Surrogate-model predictions

Ag(111)/ZrSi(210) (FeB structure) was studied in ML-predicted r2SCAN+rVV10 (remark: this method has passed no lab check, and failed one on pairs that react), where its work of separation W_sep equals 2.14 J/m^2. Within ML-predicted r2SCAN+rVV10, cubic NiSi2(111) on cubic ScRh3(100) is found to have a work of separation W_sep of 4.59 J/m^2. Within ML-predicted r2SCAN+rVV10, cubic ThSe(100) on tetragonal LaSF(001) (remark: this method failed a lab check: work of separation) is found to have a work of separation W_sep of 1.38 J/m^2. orthorhombic BaSiN2(010) on orthorhombic SrIn2O4(001) was studied in ML-predicted r2SCAN+rVV10, where its work of separation W_sep equals 0.78 J/m^2. P63/mmc Zr3Al3C5(0001) on I4/mmm In(101) was studied in ML-predicted r2SCAN+rVV10, where its work of separation W_sep equals 1.82 J/m^2. tetragonal NbPd3(001) on monoclinic NbAs2(10-1) was studied in ML-predicted r2SCAN+rVV10, where its work of separation W_sep equals 2.91 J/m^2. Within ML-predicted r2SCAN+rVV10, P6/mmm HfB2(10-11) on Pnma NaMgF3(001) (remark: this method failed a lab check: work of separation) is found to have a work of separation W_sep of 1.12 J/m^2. trigonal Sc2C(0001) on trigonal HfS2(0001) was studied in ML-predicted r2SCAN+rVV10 (remark: this method failed a lab check: work of separation), where its work of separation W_sep equals 2.21 J/m^2. P6322 Ni3N(0001) on I41/amd Sn(110) was studied in ML-predicted r2SCAN+rVV10, where its work of separation W_sep equals 2.99 J/m^2. Within ML-predicted r2SCAN+rVV10, tetragonal HfH2(101) on tetragonal TiAl(001) is found to have a work of separation W_sep of 3.65 J/m^2. Within ML-predicted r2SCAN+rVV10, P21/c MoO2(100) on P-6m2 WC(11-20) is found to have a work of separation W_sep of 3.13 J/m^2. Pm-3m HoTl(100) on Fm-3m LiF(100) was studied in ML-predicted r2SCAN+rVV10 (remark: this method failed a lab check: work of separation), where its work of separation W_sep equals 0.6 J/m^2. Within ML-predicted r2SCAN+rVV10, orthorhombic Cs2S(100) on cubic Na2Se(110) is found to have a work of separation W_sep of 0.33 J/m^2. P212121 BeO2H2(001) on Cmce P(010) was studied in ML-predicted r2SCAN+rVV10, where its work of separation W_sep equals 0.28 J/m^2. Within ML-predicted r2SCAN+rVV10, orthorhombic ZrSi2(010) on orthorhombic CaTiO3(010) (remark: this method failed a lab check: work of separation) is found to have a work of separation W_sep of 3.02 J/m^2. cubic SrPd2(111) on rhombohedral Cs2O(0001) was studied in ML-predicted r2SCAN+rVV10 (remark: this method failed a lab check: work of separation), where its work of separation W_sep equals 0.34 J/m^2. rhombohedral Ga2O3(0001) on hexagonal CdSe(0001)A was studied in ML-predicted r2SCAN+rVV10, where its work of separation W_sep equals 0.43 J/m^2. cubic PaAs(100) on cubic Co2MnSi(110) was studied in ML-predicted r2SCAN+rVV10, where its work of separation W_sep equals 2.95 J/m^2. cubic Ti3AlC(100) on hexagonal Ti2InN(0001) was studied in ML-predicted r2SCAN+rVV10, where its work of separation W_sep equals 4.11 J/m^2. Within ML-predicted r2SCAN+rVV10, tetragonal Ta2B(101) on monoclinic Ta2O5(100) (remark: this method failed a lab check: work of separation) is found to have a work of separation W_sep of 2.76 J/m^2. monoclinic Pt6Si5(001) on hexagonal Cd(0001) was studied in ML-predicted r2SCAN+rVV10, where its work of separation W_sep equals 1.97 J/m^2. Within ML-predicted r2SCAN+rVV10, cubic FeSi(100) on hexagonal MoSe2(0001) is found to have a work of separation W_sep of 0.79 J/m^2. Within ML-predicted r2SCAN+rVV10, rhombohedral LaAlO3(10-14) on rhombohedral KErTe2(10-14) is found to have a work of separation W_sep of 0.97 J/m^2. cubic Nb(111) on cubic Ge(110) was studied in ML-predicted r2SCAN+rVV10 (remark: this method failed a lab check: work of separation), where its work of separation W_sep equals 3.79 J/m^2. cubic RuSi(100) on cubic BN(110) was studied in ML-predicted r2SCAN+rVV10, where its work of separation W_sep equals 1.36 J/m^2. Within ML-predicted r2SCAN+rVV10, P21/m ZrTe3(10-1) on I-42d AgAlTe2(101) (remark: this method failed a lab check: work of separation) is found to have a work of separation W_sep of 0.41 J/m^2. Within ML-predicted r2SCAN+rVV10, P-3m1 TiTe2(0001) on P-3m1 MgAl2C2(10-11) (remark: this method failed a lab check: work of separation) is found to have a work of separation W_sep of 0.71 J/m^2. Within ML-predicted r2SCAN+rVV10, trigonal Ti6O(10-10) on rhombohedral PtTe(0001) is found to have a work of separation W_sep of 2.64 J/m^2. Within ML-predicted r2SCAN+rVV10, monoclinic Pd5B2(100) on tetragonal CuAl2(110) is found to have a work of separation W_sep of 3.56 J/m^2. hexagonal MoP(0001) on trigonal AlAsO4(0001) was studied in ML-predicted r2SCAN+rVV10 (remark: this method failed a lab check: work of separation), where its work of separation W_sep equals 2.69 J/m^2. Within ML-predicted r2SCAN+rVV10, hexagonal YSi2(10-11) on orthorhombic Sr2Sn(001) (remark: this method failed a lab check: work of separation) is found to have a work of separation W_sep of 1.06 J/m^2. Within ML-predicted r2SCAN+rVV10, Fm-3m Au(111) on I4/mmm Ba2HfS4(001) (remark: this method failed a lab check: work of separation) is found to have a work of separation W_sep of 0.8 J/m^2.